A fitted model's guesses for materials that may not exist (not calculations)

[ML-r2SCAN meta-GGA] Sr3MgScTl5CoNi (C2, #5): ⟨ε_2^inter⟩ (800–2500 nm) = 37
[ML-r2SCAN meta-GGA] Ca2GdDyAg2S6 (Cm, #8): valence-band separation E_v1 − E_v2 = 0.35 eV
[ML-r²SCAN+rVV10] BaEu2AsBr3 (P4/mmm, #123): ħω_p (max) = 0.3 eV
[ML-DD-RSH-CAM] Na2HfSeS2 (C2/m, #12), v_Hf center (remark: further charges may be stable): (1-/0) CTL below the CBM = 1.8 eV
[ML-r²SCAN+rVV10 and r²SCAN] Y10Si3Te20 (P1, #1): longitudinal d_max = 25 pC/N
[ML-r2SCAN meta-GGA] Y6C2NS3 (C2/m, #12): real part of the dielectric constant at a wavelength of 633 nm = 8
[ML-r²SCAN with spin–orbit coupling] Fr4KRb3Zr4S12 (Pnma, #62): energy separation of the spin-split valence bands = 0.0 meV
[ML-r2SCAN meta-GGA] intermetallic Y6Pt5Fe (Immm, #71): ε_2 at 5 eV excluding the intraband (Drude) term = 11